Machine-learning estimates, not calculations

When the As-Li pair (As_N–Li_B) in hexagonal boron nitride is calculated with estimated HSE06, the binding energy (positive if they attract) (Fermi level at the valence band's top) is 6.13 eV. We ran ML-predicted HSE06 on the Hf-Sb pair (Hf_Ga–Sb_Ga) in β-gallia in C2/m, No. 12 and found that its binding energy (positive if they attract) (Hf_Ga(+1) + Sb_Ga(+2) → Hf_Ga–Sb_Ga(+3)) is -0.68 eV. When V_Si-mediated Ca_Si diffusion in carborundum in F-43m, No. 216 (3C, q=-4) is calculated with surrogate HSE06, the migration barrier is 4.3 eV. When the Ca-Si pair (Ca_In–Si_In) in cubic indium sesquioxide is calculated with ML-predicted HSE06, the binding energy (positive if they attract) (Fermi level at the conduction band's bottom) is 0.67 eV. We ran ML-predicted r²SCAN on Fe interstitial migration in aluminium oxide in R-3c, No. 167 (corundum, q=+1) and found that its migration barrier is 2.74 eV. We ran ML-HSE06 on the Ta-Na pair (Ta_Hf–Na_i) in monoclinic hafnium dioxide and found that its binding energy (positive if they attract) (between neutral defects) is 0.89 eV. We ran ML-HSE06 on Nb migration by the interstitial mechanism in ZnSe in F-43m (zinc-blende, charge +2) and found that its migration barrier is 1.47 eV. When the Na-O pair (Na_Al–O_As) in zinc blende aluminium arsenide in F-43m, No. 216 is calculated with estimated HSE06 (remark: shallow levels aren't counted), the transition level above valence band (+1/0) is 0.12 eV.